Surrogate-model predictions

compound & theory & remark & work of separation [J/m²] \\
\hline
Ti3SiC2(0001)/Tl2O(0001) & ML-estimated r²SCAN+rVV10 & this method failed a lab check: work of separation & 1.73 \\
Re(0001)/TiSi(001) & ML-estimated r²SCAN+rVV10 & - & 4.23 \\
P21/m Nb2Se3(10-1) on P4132 Ta3Al2C(110) & ML-estimated r²SCAN+rVV10 & - & 1.9 \\
Ru(10-10)/Bi2TeO5(100) & ML-estimated r²SCAN+rVV10 & this method failed a lab check: work of separation & 1.32 \\
TlErS2(0001)/trigonal La2O3(0001) & ML-estimated r²SCAN+rVV10 & - & 0.28 \\
MoSi2(001)/CuAl2(101) & ML-estimated r²SCAN+rVV10 & - & 2.46 \\
Be(0001)/AlF3(01−12) & ML-estimated r²SCAN+rVV10 & this method failed a lab check: a work of adhesion's change between two substrates & 0.36 \\
RuAl(110)/ZrH2(101) & ML-estimated r²SCAN+rVV10 & - & 3.37 \\
P63/mmc Ti(10-10) on P4/nmm TaMoN(001) & ML-estimated r²SCAN+rVV10 & - & 3.59 \\
CdCN2(01-12)/CaHCl(001) & ML-estimated r²SCAN+rVV10 & - & 0.29 \\
NiAl(110)/LaPO4(010) & ML-estimated r²SCAN+rVV10 & this method failed a lab check: a work of adhesion's change between two substrates & 0.51 \\
P-62m Pt2Ge(10-10) on Pnnm Zr2Se(110) & ML-estimated r²SCAN+rVV10 & - & 3.93 \\
LaBi(100)/BaSe(100) & ML-estimated r²SCAN+rVV10 & this method failed a lab check: work of separation & 0.96 \\
TaO2(101)/TiTe2(0001) & ML-estimated r²SCAN+rVV10 & - & 0.67 \\
Pt2Si3(10-10)/ZnGa2Te4(100) & ML-estimated r²SCAN+rVV10 & this method failed a lab check: work of separation & 0.53 \\
Pt3Si(10-1)/ZrW2(110) & ML-estimated r²SCAN+rVV10 & - & 5.71 \\
Pm-3n W(100) on Pm-3n Mo3Ge(111) & ML-estimated r²SCAN+rVV10 & - & 5.52 \\
P4/nmm LaCuOS(102) on P31c Ge3N4(10-10) & ML-estimated r²SCAN+rVV10 & - & 1.51 \\
P42/mnm FeF2(001) on P21/c HfO2(11-1) & ML-estimated r²SCAN+rVV10 & - & 1.48 \\
Ta3AlC2(0001)/BaTe(100) & ML-estimated r²SCAN+rVV10 & this method failed a lab check: work of separation & 1.3 \\
AgCl(110)/SrMg2As2(0001) & ML-estimated r²SCAN+rVV10 & - & 1.24 \\
NaLuS2(0001)/CaO(100) & ML-estimated r²SCAN+rVV10 & - & 0.63 \\
TiC(100)/Ag(100) & ML-estimated r²SCAN+rVV10 & - & 1.65 \\
Pm-3m Pd3Sn(100) on I41md NbAs(001) & ML-estimated r²SCAN+rVV10 & - & 4.38 \\